We note that Mn0.3Zn0.7SiN2 has an ML-estimated bandgap of 4.2 eV.